Rh3Se8 on 3C-SiC(001); ML-r²SCAN with HSE06 band edges (remark: this method failed a lab check); electron barrier: 0.13 eV
hexagonal barium calcium silicide (Ba2Ca3Si7) (P-62m, no. 189); ML-r²SCAN; shear modulus: 35.2 GPa